Machine-learning estimates, not calculations

Q: What does ML-r2SCAN give for F interstitial in NiSi (orthorhombic)?
A: The hopping barrier for long-range diffusion is 0.55 eV.

Q: What does surrogate HSE06 give for migration of interstitial nickel in WSe2 (P63/mmc) (bulk 2H, charge +2)?
A: The hopping barrier for long-range diffusion is 1.13 eV.

Task: estimate the ML-estimated r2SCAN result for diffusing Si interstitials [+2] in ZrO2 (P21/c) (monoclinic).
Answer: migration barrier 2.65 eV

Task: estimate the ML-estimated HSE06 result for Cl_P bound to a nearest-neighbour P vacancy, q = +1 in InP (zinc-blende).
Answer: migration barrier 2.28 eV

Q: What does ML-predicted r2SCAN give for interstitial Sn diffusion in SiC (P63mc) (4H, charge +4)?
A: The migration barrier is 3.55 eV.

Task: estimate the estimated r2SCAN result for Ti(i) carrying total charge +4 in YOF (R-3m) (rhombohedral).
Answer: migration barrier 1.94 eV

Task: estimate the surrogate r2SCAN result for the +2 state of Be interstitial in ZnS (zinc-blende).
Answer: activation energy for migration 0.79 eV

Task: estimate the ML-HSE06 result for interstitial arsenic diffusion in ZnO (P63mc) (wurtzite, charge -1).
Answer: migration barrier 0.99 eV